These calculated values have been blurred a little, so none is exact

m-ZrO2, niobium atom occupying a zirconium lattice site complexed with a native oxygen interstitial by approximate HSE06 → transition level above valence band (-1/-2) 4.28 eV
α-Al2O3 (R-3c), fluorine atom occupying an oxygen lattice site complexed with a hafnium atom occupying an aluminum lattice site by approximate HSE06 → transition level above valence band (0/-1) 6.29 eV
monoclinic HfO2, niobium atom occupying a hafnium lattice site complexed with a tin atom occupying a hafnium lattice site by approximate HSE06 → binding energy (positive if they attract) (between neutral defects) -0.16 eV
α-quartz SiO2 (P3221), phosphorus atom occupying a silicon lattice site complexed with interstitial fluorine by approximate HSE06 (remark: P_Si–F_i(0) is lower with its parts further apart; F_i can rearrange into a lower defect) → binding energy (positive if they attract) (between neutral defects) 5.67 eV
wurtzite AlN (P63mc), S on N's site next to Ti on Al's site by approximate HSE06 → binding energy (positive if they attract) (between neutral defects) 2.07 eV
HfZrO4 (Pc), S migration by the interstitial mechanism, ordered ferroelectric, charge +2 by approximate HSE06 → migration barrier (along [1 0 0]) 1.46 eV
rutile TiO2, diffusion of titanium-site hafnium via titanium vacancies, net charge -4 by approximate r2SCAN → migration barrier (along [0 0 1]) 2.38 eV
zinc-blende InP (F-43m), arsenic atom occupying an indium lattice site by approximate HSE06 → transition level above valence band (+1/0) 0.78 eV
rock-salt TiN, diffusion of titanium-site platinum via titanium vacancies by approximate r2SCAN → migration barrier (in all three dimensions) 3.5 eV
4H-SiC, Cu_i diffusion, singly positive by approximate r2SCAN → migration barrier (in all three dimensions) 1.79 eV
fluorite-type CaF2, diffusion of calcium-site nickel via calcium vacancies, doubly negative, unpaired electrons: 2 by approximate r2SCAN → migration barrier (in all three dimensions) 0.98 eV
diamond-cubic Ge, substitutional carbon complexed with a germanium vacancy by approximate HSE06 → transition level above valence band (-1/-2) 0.55 eV
MgO (Fm-3m), Al on Mg's site next to B on Mg's site by approximate HSE06 (remark: Al_Mg–B_Mg(-1) has rearranged away from the named sites; Al_Mg–B_Mg can rearrange into a lower defect) → transition level below conduction band (+1/-1) 0.63 eV
InGaZnO4 (P2/m), magnesium atom occupying a zinc lattice site complexed with a native oxygen interstitial, an ordered alloy by approximate HSE06 → transition level below conduction band (+1/0) 1.63 eV
wurtzite ZnO (P63mc), F on O's site next to Si on Zn's site by approximate HSE06 → binding energy (positive if they attract) (F_O(+1) + Si_Zn(+2) → F_O–Si_Zn(+3)) -1.41 eV
wurtzite GaN, zinc atom occupying a gallium lattice site complexed with a gallium vacancy by approximate HSE06 (remark: Zn_Ga–v_Ga can rearrange into a lower defect) → binding energy (positive if they attract) (Zn_Ga(-1) + v_Ga(-2) → Zn_Ga–v_Ga(-3)) -0.31 eV
HfSiO4 (I41/amd), Al on Si's site next to F on O's site by approximate HSE06 (remark: Al_Si–F_O(-2) has rearranged away from the named sites; the host may rearrange around Al_Si–F_O(-2); the host may rearrange around F_O(-1)) → binding energy (positive if they attract) (Al_Si(-1) + F_O(-1) → Al_Si–F_O(-2)) -0.77 eV
beta-Ga2O3 (C2/m), oxygen vacancy complexed with an oxygen vacancy by approximate HSE06 → binding energy (positive if they attract) (Fermi level at mid-gap) -0.75 eV
hexagonal La2O3, diffusion of oxygen-site fluorine via oxygen vacancies, triply positive by approximate r2SCAN (remark: The guest and the vacancy have formal charges of one sign, so they may repel, and be kept together only by the definition) → migration barrier (within the (0 0 1) plane) 1.01 eV
rutile SnO2, aluminum atom occupying a tin lattice site complexed with a nitrogen atom occupying an oxygen lattice site by approximate HSE06 (remark: Al_Sn–N_O(+3) has rearranged away from the named sites) → transition level above valence band (+4/+3) 1.66 eV
hexagonal GeO2, aluminum atom occupying a germanium lattice site complexed with a hafnium atom occupying a germanium lattice site by approximate HSE06 → transition level above valence band (0/-1) 1.47 eV
zinc-blende GaAs, Ti_i diffusion, doubly positive, unpaired electrons: 2 by approximate r2SCAN → migration barrier (in all three dimensions) 1.6 eV
zircon-type ZrSiO4, As_i diffusion, singly negative by approximate r2SCAN → migration barrier (along [0 0 1]) 0.54 eV
β-Si3N4, boron atom occupying a silicon lattice site complexed with a carbon atom occupying a silicon lattice site by approximate HSE06 (remark: some electrons of B_Si–C_Si(-4) may be the host's own; B_Si–C_Si(-4) may not be converged) → binding energy (positive if they attract) (B_Si(-1) + C_Si(-3) → B_Si–C_Si(-4)) -0.88 eV